Machine-learning estimates, not calculations

| Compound | Functional | Remark | Work per unit area to separate the interface into two free surfaces [J m-2] |
|---|---|---|---|
| TbHg(100) on top of BaNb7O9(001) | estimated r2SCAN+rVV10 | - | 2.19 |
| P42/mnm IrO2(110) on R-3m LaCuO2(01-12) | estimated r2SCAN+rVV10 | this method failed a lab check: work of separation | 2.19 |
| cubic CsPbBr3(100) on top of CsAu(110) | estimated r2SCAN+rVV10 | - | 0.6 |
| SrSn2As2(0001) on top of In2Ge2O7(010) | estimated r2SCAN+rVV10 | this method failed a lab check: work of separation | 0.87 |
| Ba2NF(10-14) on top of SrHCl(001) | estimated r2SCAN+rVV10 | - | 0.39 |
| ScSi(111) on top of ThSe(100) | estimated r2SCAN+rVV10 | - | 1.5 |
| VB(010) on top of Mo3Si(100) | estimated r2SCAN+rVV10 | - | 5.13 |
| AuSn(10-11) on top of Ba2ZrO4(001) | estimated r2SCAN+rVV10 | this method failed a lab check: work of separation | 0.93 |
| Ti6O(10-10) on top of ZrTe(10-10) | estimated r2SCAN+rVV10 | - | 1.95 |
| Ta(100) on top of As2Te3(100) | estimated r2SCAN+rVV10 | this method failed a lab check: work of separation | 3.63 |
| NbIr3(110) on top of Ca3SiO(001) | estimated r2SCAN+rVV10 | this method failed a lab check: work of separation | 2.74 |
| Nb2GaC(0001) on top of TlI(010) | estimated r2SCAN+rVV10 | this method failed a lab check: work of separation | 1.22 |